Surrogate-model predictions

When the ZnSe(110)/K₂SnCl₆(110) interface is calculated with ML-r2SCAN+rVV10, the work of interfacial separation is 0.2 J m⁻². We ran ML-r2SCAN+rVV10 on the KMgH₃(110)/Gd₃BiO₃(100) interface and found that its work of interfacial separation is 1.26 J m⁻². We ran ML-r2SCAN+rVV10 on the KCl(100)/SrIn₂O₄(001) interface and found that its work of interfacial separation is 0.58 J m⁻². When the ScNbO₄(010)/CuBS₂(101) interface is calculated with ML-r2SCAN+rVV10, the work of interfacial separation is 0.86 J m⁻². When the VB(001)/TaSi₂(0001) interface is calculated with ML-r2SCAN+rVV10, the work of interfacial separation is 4.97 J m⁻². We ran ML-r2SCAN+rVV10 on the YGe(001)/hexagonal MoS₂(0001) interface (remark: this method failed a lab check: work of separation) and found that its work of interfacial separation is 0.83 J m⁻². When the ZrGeTe₄(010)/GdScO₃(100) interface is calculated with ML-r2SCAN+rVV10, the work of interfacial separation is 0.33 J m⁻². When the Sr₃SiO(010)/Bi₁₂SiO₂₀(100) interface is calculated with ML-r2SCAN+rVV10, the work of interfacial separation is 1.5 J m⁻². When the Nb₄N₅(100)/Pt₂Ge(101̄0) interface is calculated with ML-r2SCAN+rVV10, the work of interfacial separation is 2.4 J m⁻². When the Cs(111)/NdGa₂(0001) interface is calculated with ML-r2SCAN+rVV10, the work of interfacial separation is 0.9 J m⁻². We ran ML-r2SCAN+rVV10 on Pm-3m BaNbO3(100) on P42/nmc ZrO2(001) (remark: this method failed a lab check: work of separation) and found that its work of interfacial separation is 1.28 J m⁻². When the Bi(011̄2)/PrMg₂(110) interface is calculated with ML-r2SCAN+rVV10, the work of interfacial separation is 1.72 J m⁻². When the BaGeF₆(101̄0)/cubic C(100) interface is calculated with ML-r2SCAN+rVV10, the work of interfacial separation is 0.45 J m⁻². When LaB₆(111) with a CuAu(101) overlayer is calculated with ML-r2SCAN+rVV10 (remark: this method has passed no lab check, and failed one on pairs that react), the work of separation (WoS) is 1.65 J m⁻². We ran ML-r2SCAN+rVV10 on the bcc W(100)/Nb₃Al₂C(100) interface and found that its work of interfacial separation is 5.87 J m⁻². When the MgAu(111)/Cs₂GeF₆(111) interface is calculated with ML-r2SCAN+rVV10 (remark: this method failed a lab check: work of separation), the work of interfacial separation is 0.3 J m⁻². We ran ML-r2SCAN+rVV10 on the K₂Pt(110)/Ba₃GeO(010) interface and found that its work of interfacial separation is 0.76 J m⁻². When the Pd₇Se₂(001)/Cr₃C₂(001) interface is calculated with ML-r2SCAN+rVV10, the work of interfacial separation is 3.66 J m⁻². When the V₃Ge(111)/Pt₃Te₄(0001) interface is calculated with ML-r2SCAN+rVV10, the work of interfacial separation is 2.73 J m⁻². When the Cu(110)/AuZn(111) interface is calculated with ML-r2SCAN+rVV10, the work of interfacial separation is 2.79 J m⁻². We ran ML-r2SCAN+rVV10 on Pmmn Ag3Sn(100) on R-3 ZnTiO3(0001) (remark: this method failed a lab check: work of separation) and found that its work of interfacial separation is 0.89 J m⁻². We ran ML-r2SCAN+rVV10 on the Ru₇B₃(0001)/La₂GeI₂(0001) interface (remark: this method failed a lab check: work of separation) and found that its work of interfacial separation is 0.89 J m⁻². When the LaOF(100)/LaInO₃(001) interface is calculated with ML-r2SCAN+rVV10, the work of interfacial separation is 1.45 J m⁻². We ran ML-r2SCAN+rVV10 on Ta₃N₅(011) with a CoAl(110) overlayer (remark: this method failed its lab check) and found that its work of separation (WoS) is 1.64 J m⁻².